ML-r²SCAN with HSE06's shift gives a-Ge58Se42 (remark: a learned potential made the glass; this method failed a lab check) a predicted Tauc band gap of 0.6 eV.
ML-r²SCAN with HSE06's shift predicts that a-(MgO)0.651(Al2O3)0.142(SiO2)0.166(Na2O)0.041 (remark: a learned potential made the glass; this method failed a lab check) has a predicted Tauc band gap of 4.9 eV.
ML-r²SCAN with HSE06's shift gives amorphous Y95Sr5 oxynitride with 7% N (remark: a learned potential made the glass; this method failed a lab check) a predicted Tauc band gap of 3.8 eV.
ML-r²SCAN with HSE06's shift gives a-Ge7Sb18Te49Se26 (remark: a learned potential made the glass; this method failed a lab check) a predicted Tauc band gap of 0.8 eV.
ML-r²SCAN with HSE06's shift predicts that amorphous Ge37Sb10Se53 (remark: a learned potential made the glass; this method failed a lab check) has a predicted Tauc band gap of 1.0 eV.
ML-r²SCAN with HSE06's shift gives a-Mg29Sb42Se29 (remark: a learned potential made the glass; this method failed a lab check) a predicted Tauc band gap of 1.1 eV.
ML-r²SCAN with HSE06's shift gives a-(SiO2)0.433(SrO)0.398(B2O3)0.17 (remark: a learned potential made the glass; this method failed a lab check) a predicted Tauc band gap of 6.4 eV.
ML-r²SCAN with HSE06's shift predicts that a-(Al2O3)0.52(B2O3)0.3(Li2O)0.18 (remark: a learned potential made the glass; this method failed a lab check) has a predicted Tauc band gap of 6.3 eV.
ML-r²SCAN with HSE06's shift predicts that amorphous Si68Zn32 oxynitride with 27% N (remark: a learned potential made the glass; this method failed a lab check) has a predicted Tauc band gap of 4.3 eV.
ML-r²SCAN with HSE06's shift gives amorphous Hf52Mg37Zr11 oxide (remark: a learned potential made the glass; this method failed a lab check) a predicted Tauc band gap of 5.5 eV.
ML-r²SCAN with HSE06's shift predicts that a-Sr42Ga6Se52 (remark: a learned potential made the glass; this method failed a lab check) has a predicted Tauc band gap of 2.6 eV.
ML-r²SCAN with HSE06's shift gives a-Si20As6Sb19Se55 (remark: a learned potential made the glass; this method failed a lab check) a predicted Tauc band gap of 1.5 eV.
ML-r²SCAN with HSE06's shift predicts that a-Ge52Sb19Te29 (remark: a learned potential made the glass; this method failed a lab check) has a predicted Tauc band gap of 0.3 eV.
ML-r²SCAN with HSE06's shift gives a-(Al2O3)0.458(SiO2)0.473(Ta2O5)0.069 (remark: a learned potential made the glass; this method failed a lab check) a predicted Tauc band gap of 5.5 eV.
ML-r²SCAN with HSE06's shift gives a-Ga56Si44 (remark: a learned potential made the glass; this method failed a lab check) a predicted Tauc band gap of 1.1 eV.
ML-r²SCAN with HSE06's shift predicts that amorphous N53B47 oxynitride with 36% N (remark: a learned potential made the glass; this method failed a lab check) has a predicted Tauc band gap of 4.0 eV.